ML estimates for real and hypothetical materials (not calculations):

polar orthorhombic hafnia-structured HfO2(210) covered by Cu3Au(111) by ML-r2SCAN+rVV10 → interfacial separation 1.91 Å
B2O3(01−11) covered by Au(001) by ML-r2SCAN+rVV10 → interfacial separation 2.72 Å
Mo-terminated MoB2(0001) covered by CoAl(110) by ML-r2SCAN+rVV10 → interfacial separation 2.19 Å
β-gallia-structured Ga2O3(100) covered by Ba(110) by ML-r2SCAN+rVV10 → interfacial separation 1.93 Å
RuSi(110) covered by Ga(010) by ML-r2SCAN+rVV10 → interfacial separation 2.17 Å
baddeleyite-structured ZrO2(−111) covered by Cd(0001) by ML-r2SCAN+rVV10 → interfacial separation 2.39 Å
Au(111) on LaInO3(010) (orthorhombic perovskite structure) by ML-r2SCAN+rVV10 → interfacial separation 1.96 Å
Pt3Sn(111) on LiYF4(101) (scheelite structure) by ML-r2SCAN+rVV10 → interfacial separation 2.26 Å
Ni2Si(100) covered by TiN(001) by ML-r2SCAN+rVV10 → interfacial separation 1.84 Å
B2O3(01−11) covered by Cu(001) by ML-r2SCAN+rVV10 → interfacial separation 2.24 Å
baddeleyite-structured ZrO2(001) covered by Ce(001) by ML-r2SCAN+rVV10 → interfacial separation 1.58 Å
Sc(0001) on Al2O3(11−20) (corundum structure) by ML-r2SCAN+rVV10 → interfacial separation 1.45 Å
Pt2Si(112) covered by RuAl(110) by ML-r2SCAN+rVV10 → interfacial separation 2.07 Å
Ca-terminated CaZrO3(010) covered by Sr(111) by ML-r2SCAN+rVV10 → interfacial separation 2.49 Å
Rh(001) on LiGaO2(100) (β-NaFeO2 structure) by ML-r2SCAN+rVV10 → interfacial separation 1.95 Å
Ta-terminated Ta2N(10−11) covered by Ru(0001) by ML-r2SCAN+rVV10 → interfacial separation 1.71 Å
Ca(001) on Al2O3(100) (β-gallia structure) by ML-r2SCAN+rVV10 → interfacial separation 2.44 Å
SrMoO4(001) covered by W(110) by ML-r2SCAN+rVV10 → interfacial separation 1.55 Å
NaTaO3(010) covered by Bi(0001) by ML-r2SCAN+rVV10 → interfacial separation 2.58 Å
Sr-terminated SrZrO3(010) covered by Os(0001) by ML-r2SCAN+rVV10 → interfacial separation 2.41 Å
Cr(110) on TaB(101) (CrB structure) by ML-r2SCAN+rVV10 → interfacial separation 1.75 Å
polar orthorhombic hafnia-structured ZrO2(210) covered by Sb(0001) by ML-r2SCAN+rVV10 → interfacial separation 2.27 Å
TiSi(210) covered by Sb(0001) by ML-r2SCAN+rVV10 → interfacial separation 2.20 Å
Ru(0001) on Ti-ended Ti2AlC(0001) (211 MAX structure) by ML-r2SCAN+rVV10 → interfacial separation 2.26 Å